ML-DFT-r2SCAN gives Co and Rh on each other's sites in Rh2CoGe (space group Imm2) (charge: 0) a defect formation energy E_form of a closely spaced antisite pair of 0.1 eV.